Estimates, from a fitted model

For each compound: ML-estimated bulk modulus [GPa]; ML-estimated highest phonon frequency [cm^-1]
Sc₀.₃₃Zr₀.₄F₃.₆₇ is 31.6 729
CaN₇Si₄Yb (P6₃mc, no. 186) is 182 1065
Br₄Hf is 11.7 260
LuSi is 107 353
CsLuO₂ is 90 492
As₄₅Rb₇Sr₄ is 18.5 291
GeHfO₅Sr is 107 874
Ag₃La is 65 137